However they are worded, all statements below give machine-learned estimates of the named method's results, not calculations or measurements. Some random noise has been added.

Based on estimated HSE06, the binding energy (cost of moving the two defects far apart, all species neutral) for an interstitial H atom next to a single Zr interstitial in rhombohedral LaAlO3 is estimated at about 1.4 eV.
The neutral-pair binding energy (positive when the pair is more stable than its separate neutral parts) for a pair of adjacent defects in rutile TiO2 comprising the Bi_O substitutional defect and an interstitial N atom, according to estimated HSE06, is 1.79 eV.
With exchange and correlation described by estimated HSE06, the binding energy (separated minus paired, all defects neutral) for the nearest-neighbour configuration of P at a site normally held by O and the As_O substitutional defect in θ-Al2O3 is 1.09 eV.
The predicted binding energy (energy released when two neutral defects form a neutral pair) for interstitial Hf adjacent to Ru at an interstitial site in zinc-blende InP, using estimated HSE06, is about 1.9 eV.
Estimated binding energy for Fe at an interstitial site with an extra N atom between lattice sites as its nearest neighbour in AlN (P63mc) (remark: all defects neutral) (estimated HSE06): 4.30 eV.
